Machine-learning estimates, not calculations

I4/mmm WSi2(101) on R-3m BaNiF6(11-20) / ML-r2SCAN+rVV10 (remark: this method failed a lab check: work of separation) / W_sep 2.6 J/m2
rhombohedral InF3(0001)/cubic ThO2(111) / ML-r2SCAN+rVV10 / W_sep 1.11 J/m2
Rh(001) on YF3(111) (β-YF3 structure) / ML-r2SCAN+rVV10 (remark: this method failed a lab check: a work of adhesion's change between two substrates) / W_sep 0.74 J/m2
Pd(111) on Ti-ended CaTiO3(010) (orthorhombic perovskite structure) / ML-r2SCAN+rVV10 (remark: this method failed a lab check: a work of adhesion's change between two substrates) / W_sep 1.33 J/m2
orthorhombic PtGeSe(010)/cubic NbRuSb(110) / ML-r2SCAN+rVV10 / W_sep 1.9 J/m2
cubic SrPd2(111)/hexagonal Zr3Al3C5(0001) / ML-r2SCAN+rVV10 / W_sep 2.43 J/m2
orthorhombic NiGe(101)/cubic PrH2(111) / ML-r2SCAN+rVV10 / W_sep 2.14 J/m2
face-centered cubic Pt(111)/hexagonal TaB2(0001) / ML-r2SCAN+rVV10 / W_sep 5.67 J/m2